Estimates, from a fitted model

ML-estimated band gap energy [eV]
SrSe2SO8 is 4.9
TeZn2SO7 [P21] is 4.6
Nd2HgS4 is 2.1
ErAgO2 is 3.6
Tb(AgTe)3 is 0.60
Sr6Nd3TiNb5O25 is 3.8
Bi0.7Gd0.3ScFe2O6 is 1.9
RbF3 is 3.7
GaSb0.39As0.61 is 0.8
Li2SiH6 is 4.5
KVWO6 is 2.7
K2Sr0.998Ce0.001PO3.001 is 4.3
CsEuCl2.55Br0.45 [P4/mbm] is 2.9
Bi2Ge0.55Si0.45O5 is 3.5
LiZrCu3Te4 is 1.7
Mg3Bi0.55Sb1.45 is 0.34